Q: What does an ML model of a dielectric-dependent hybrid with spin–orbit coupling give for the β-Al₀.₂₅In₀.₂₅Ga₁.₅O₃–β-In₀.₅Al₁.₅O₃ heterointerface, strained to β-AlGaO₃ (010) (remark: this method failed a lab check)?
A: The VBM of the first layer relative to the second layer is 0.27 eV.